Values estimated by a neural network for possibly hypothetical materials.

the cubic Mg2Sn (111)/cubic C (110) interface, coincidence cell 3 was studied in ML-r²SCAN+rVV10 with HSE06 band edges, where its valence offset (film less substrate) equals 1.14 eV.
Within ML-r²SCAN+rVV10 with HSE06 band edges, Fd-3m Mg2GeO4(110) on I-42d CuInS2(110), fit 2 is found to have a valence offset (film less substrate) of -2.79 eV.
the cubic MgSe (100)/anticotunnite Cs2S (001) interface was studied in ML-r²SCAN+rVV10 with HSE06 band edges, where its valence offset (film less substrate) equals -0.37 eV.
Within ML-r²SCAN+rVV10 with HSE06 band edges, the monoclinic Ta2O5 (110)/cubic SrS (100) interface is found to have a valence offset (film less substrate) of -1.65 eV.